Estimates only: a machine-learned model predicted what each named method would give, and no value below is a calculation or measurement. Some random noise has been added.

For Sr on Ge(111) with a single vanadium interstitial at the interface (remark: an idealized interface), we find the ML-r2SCAN energy of segregation (dopant at the optimal interface site minus dopant in the semiconductor) to be -1.8 eV.
This section concerns the Ce(001)/Zr-ended aluminium diboride-type ZrB2(0001) junction incorporating 6.7e14 atoms/cm² of Cl (remark: not checked against measurements), whose work of separation (relaxed, with the impurity staying on whichever surface gives the lower energy) in ML-r2SCAN is 0.9 J/m2.
Density functional theory with ML-r2SCAN puts the interfacial work of separation for the interface between W(110) and La2SiO5(-101) (X1 oxyorthosilicate structure) containing 4.8 atoms/nm² of Cl (remark: not checked against measurements) at 0.0 J/m2.
In ML-HSE06, the pair dissociation energy (energy needed to split the neutral pair into isolated neutral defects) associated with substitutional Li on the In site adjacent to an empty In lattice site in InGaAs2 (P-4m2) is 0.76 eV.
Method: ML-r2SCAN; property: segregation energy (best interface site versus semiconductor bulk, negative values favour pile-up); structure: the Au interstitial at the GdSi (FeB type)/Si(110) interface (remark: an idealized interface); value: -4.00 eV.
Within ML-r2SCAN, the work of separation for Mo(110)/V-ended V3Si(001) (A15 structure) with 12.6 B atoms per square nanometre between film and substrate (remark: not checked against measurements) comes to 4.7 J/m².
The predicted interstitial detachment energy (cost of moving the added interstitial far from the cluster, all species neutral) for Ge containing the Zn_i defect attached to the vacancy-centred NV cluster, using ML-HSE06, is 4.3 eV.
[ML-r2SCAN] The work of separation (relaxed, with the impurity staying on whichever surface gives the lower energy) for a film of TiN(001) on MgO(110) (rock salt structure) with 4.0e14 atoms/cm² of H at the interface (remark: not checked against measurements) is about 1.1 J/m².
Estimated complex binding energy (sum of the two neutral formation energies minus that of the neutral pair) for the Zn_Si substitutional defect as a nearest neighbour of a single Ge atom replacing Si in silicon (ML-HSE06): about 0.40 eV.
Density functional theory with ML-r2SCAN puts the relaxed separation work for the Os(0001)/W-ended tungsten carbide-type WC(0001) interface with 8.0 atoms/nm² of H (remark: not checked against measurements) at 4.17 J/m².
Estimated binding energy (separated minus paired, all defects neutral) for a single vanadium interstitial directly beside the Ti-on-Si substitution in Si (Fd-3m) (ML-HSE06): about 1.7 eV.
